* F-43m AlP(110)/C2/c GdNbO4(010) junction: ML-r2SCAN+rVV10 with HSE06 band edges (remark: 4f levels left out) valence band offset (AlP relative to GdNbO4) 3.31 eV
* Mo1 S35 Ta1 W17 (Cm): ML-DFT-r2SCAN (remark: without LO-TO splitting) ω_max(Γ) 445 1/cm
* Fm-3m PbSe(100)/C2/c Y2MoO6(100) junction: ML-r2SCAN+rVV10 with HSE06 band edges valence band offset (PbSe relative to Y2MoO6) 2.51 eV
* cesium tetrathioantimonate (Pnma): ML-r2SCAN and r2SCAN+rVV10 total (electronic + ionic) dielectric constant 7.5
* copper(II) gallate (P21/m), (20-1) surface: ML-r2SCAN+U ionization energy 6.50 eV
* Cd3 Mn1 S4 (P-43m): ML-r2SCAN+rVV10 K0 62 GPa
* Au (Fm-3m), dilute Si solute: ML-DFT-r2SCAN enthalpy of solution from the pure element 0.98 eV
* Br6 Cd1 Cs1 U1 (P312): ML-r2SCAN+U+rVV10 and HSE06 total (electronic + ionic) dielectric constant 6.07
* Ag2 In3 (P-3m1): ML-r2SCAN, quasi-harmonic to first order αV/3 at room temperature (r2SCAN) 22.3 ppm/K
* C4 Ga1 Nb4 (I4/m): ML-DFT-PBEsol estimated E_gap 0.00 eV
* In1 Y4 (Cmm2): ML-DFT-r2SCAN estimated E_gap 0.00 eV
* Ca4 Ge8 Mg1 Ni3 O24 (C2): ML-r2SCAN+U estimated E_gap 3.50 eV